A fitted model's guesses (not simulated directly)

Calculations on tantalum hemicarbide/InGaP2 (110) with ML-DFT (r2SCAN) yield a specific interfacial energy of 1.0 J/m². Calculations on triclinic FeBa6TeSe5S2 (P-1) with ML-DFT (r2SCAN) yield an optical dielectric constant calculated with r2SCAN of 6.3. With ML-HSE06+SOC, we obtain for AlAs/GaAs0.5P0.5 on AlAs0.6875Sb0.3125(110) (remark: this method failed a lab check) a VBO (first layer relative to the second layer) of -0.5 eV. Calculations on W3MoS8 (P-6m2) with ML-r²SCAN+rVV10 yield an orientation-averaged linear expansion coefficient α(300 K) of 7 10⁻⁶/K.